Estimated by a model fitted to DFT

We ran surrogate HSE on a P–Ni defect pair (P<sub>O</sub>–Ni<sub>i</sub>) in HfO<sub>2</sub> in #29 and found that its complex binding energy (E<sub>F</sub> at midgap, > 0 is attractive) is 0.95 eV.